# Estimates from a network trained on simulations

ML-r2SCAN meta-GGA gives Hf4CoGa intermetallic in P4/mcc a predicted electronic band gap of 0.00 eV.
ML-HSE06 hybrid DFT gives the lithium vanadium oxide Li2V4O11 in P-1 an ε_∞ of 4.53.